Estimated by a model fitted to DFT

| Compound | Space group | Case | Functional | Remark | Result |
|---|---|---|---|---|---|
| 4H-SiC | P63mc | interstitial Cr next to interstitial F | surrogate HSE | shallow levels aren't counted | (+/0) donor level above the valence band 1.56 eV |
| ZnS | F-43m | Al migration by the vacancy mechanism, zinc-blende, on Zn's site, paired with a vacancy of Zn, charge -1 | ML-r²SCAN | - | migration barrier 1.63 eV |
| ordered Hf<sub>0.5</sub>Zr<sub>0.5</sub>O<sub>2</sub> | Pc | Ti–Cr defect pair (Ti<sub>Zr</sub>–Cr<sub>i</sub>), alloy in an ordered configuration | ML-predicted HSE | - | association energy for Ti<sub>Zr</sub>[2−] + Cr<sub>i</sub>[−] ⇌ (Ti<sub>Zr</sub>–Cr<sub>i</sub>)[3−] (isolated defects minus complex) 0.21 eV |
| monoclinic ZrO<sub>2</sub> | - | I–F defect pair (I<sub>O</sub>–F<sub>i</sub>) | ML-predicted HSE | shallow levels aren't counted | (2+/0) transition level below the conduction band 3.83 eV |
| cubic diamond (C) | - | substitutional Ge adjacent to vanadium at an interstitial site | estimated HSE | - | association energy for Ge<sub>C</sub>[0] + vanadium<sub>i</sub>[−] ⇌ (Ge<sub>C</sub>–vanadium<sub>i</sub>)[−] (isolated defects minus complex) 1.24 eV |
| GaSb | - | Co interstitial migration, q = +2 | ML-estimated r²SCAN | - | migration barrier 0.49 eV |
| wurtzite GaN | P63mc | C on N's site next to Y on Ga's site | estimated HSE | - | association energy for C<sub>N</sub>[−] + Y<sub>Ga</sub>[0] ⇌ (C<sub>N</sub>–Y<sub>Ga</sub>)[−] (isolated defects minus complex) -0.43 eV |
| diamond cubic Si | Fd-3m | Au on Si's site next to interstitial Ni | surrogate HSE | shallow levels aren't counted | (+/0) donor level above the valence band 0.2 eV |
| β-Si<sub>3</sub>N<sub>4</sub> | P6<sub>3</sub>/m | As–Si defect pair (As<sub>N</sub>–Si<sub>N</sub>) | ML-HSE | shallow levels aren't counted | (+/−) transition level above the valence band 3.49 eV |
| rhombohedral AlLaO<sub>3</sub> | - | As–Si defect pair (As<sub>Al</sub>–Si<sub>La</sub>) | estimated HSE | - | association energy for As<sub>Al</sub>[2+] + Si<sub>La</sub>[+] ⇌ (As<sub>Al</sub>–Si<sub>La</sub>)[3+] (isolated defects minus complex) 0.36 eV |
| B4 ZnO | - | boron on the zinc site complexed with nitrogen on the oxygen site | surrogate HSE | - | association energy for neutral defects (isolated defects minus complex) 2.23 eV |
| AlN | - | Ta interstitial migration, q = +5 | ML-HSE | - | migration barrier 2.21 eV |
| Ge | - | O–Cl defect pair (O<sub>Ge</sub>–Cl<sub>i</sub>) | ML-predicted HSE | shallow levels aren't counted | (+/0) donor level above the valence band 0.42 eV |
| monoclinic HfO2 | P21/c | N on O's site next to N on O's site | surrogate HSE | - | association energy for N<sub>O</sub>[2+] + N<sub>O</sub>[4+] ⇌ (N<sub>O</sub>–N<sub>O</sub>)[6+] (isolated defects minus complex) 1.37 eV |
| InGaZnO4 | P2/m | Sr on In's site next to a vacancy of Ga, an ordered alloy | surrogate HSE | - | association energy for Fermi energy at the valence band edge (isolated defects minus complex) 1.69 eV |
| wurtzite BeO | - | Sb–H defect pair (Sb<sub>Be</sub>–H<sub>i</sub>) | estimated HSE | - | association energy for Fermi energy at mid-gap (isolated defects minus complex) 1.04 eV |